At the ML-r2SCAN+rVV10 level, BaZn₂Sb₂ (P2₁/m, No. 11) shows a plasma frequency ωp of 1.9 eV.